Ca3Zr6Ni10Ge8 in #187; ML-r2SCAN; shear modulus 64 GPa
WC (11-20) (P-6m2) contact on CdSe (111)A (F-43m), coincidence cell 2; ML-r2SCAN+rVV10 with HSE06 band edges (remark: this method failed a lab check); electron barrier 0.05 eV
Mg3W2TeO12 in P2/c; ML-HSE06; predicted band gap 4.52 eV
non-crystalline HfO2–In2O3–SiO2 (88.3 mol% HfO2, 6.4 mol% In2O3, 5.3 mol% SiO2); ML-r2SCAN+rVV10 (remark: a learned potential made the glass); formation energy -3.49 eV/atom
La2Pd3Al9 in #15; ML-r2SCAN; plasma frequency 2.60 eV
ScNb3O9 in P21/m; ML-r2SCAN; mean lattice thermal conductivity with one isotope of each element at 300 K by the Boltzmann equation in r2SCAN 4.2 W/(m K)
Pb2Ti3O8 in #12, H_i; ML-DD-RSH-CAM (remark: further charges may be stable); transition level above valence band (+1/0) 2.70 eV
Mg2ZnIn6As4Se6 in #156; ML-r2SCAN+rVV10; energy of formation -0.73 eV/atom